compound; space group; theory; remark; result
amorphous Si84La9Bi7 oxide; -; ML-r2SCAN; a learned potential made the glass; static dielectric constant 5.83
Rb₂LiAlF₆; Fm3̄m, No. 225; ML-r2SCAN; -; hole mass 6.8 m_e
Y₃InSe₆; R3̄, No. 148; ML-r²SCAN+rVV10; -; mean lattice thermal conductivity with one isotope of each element at 300 K by the Boltzmann equation in r2SCAN 2.22 W/(m K)
melt-quenched amorphous Si-Al-O-N (cation ratio Si:Al = 51:49, N/(N+O) = 0.33); -; ML-HSE06; a learned potential made the glass; predicted gap with tail states 4.44 eV
Fm3̄m Au(111) contact to Pnma SrCaSi(001); -; ML-r²SCAN+rVV10 with HSE06 band edges; this method failed a lab check; electron barrier 0.60 eV
PdGa5 on c-BN(110); -; ML-r2SCAN; -; interface energy 3.37 J/m²
Sc2Cu2Sn; C2; ML-r2SCAN; -; energy of formation -0.43 eV/atom
Sc₃Mg₆ReAu₈Sn₉(100) surface; Imm2, No. 44; ML-RPBE; -; adsorption energy of H by RPBE -0.18 eV